# ML estimates for real and hypothetical materials

At the ML-r2SCAN meta-GGA level, YGa9Si2 in I41/amd shows a transverse contraction ratio of 0.38.
At the ML-r2SCAN meta-GGA level, TaCr4Ni in F-43m shows a transverse contraction ratio of 0.33.